Machine-learning estimates, not calculations

At the ML-HSE06 level, the P_N-Y_Ga complex in wurtzite GaN [P63mc] (remark: shallow levels aren't counted) shows a E_C − ε(+4/+1) of 3.07 eV.
According to estimated HSE06, an extra Cr atom between lattice sites next to substitutional C on the Hf site in HfO2 [Pca21] (remark: shallow levels aren't counted) has a charge transition level (+1/0) below the conduction band minimum of 2.54 eV.
According to estimated HSE06, Nb replacing a Zn atom next to the O vacancy in wurtzite ZnO [P63mc] (remark: shallow levels aren't counted) has a charge transition level (+2/+1) below the conduction band minimum of 0.61 eV.